Surrogate-model predictions

| compound | theory | remark | work of interfacial separation [J/m2] |
|---|---|---|---|
| cubic GaN(110)/KCl(110) interface | ML-predicted r2SCAN+rVV10 | - | 0.72 |
| Pm-3m PdCu3(110) on Pnnm RuP2(001) | ML-predicted r2SCAN+rVV10 | this method failed a lab check: work of separation | 2.93 |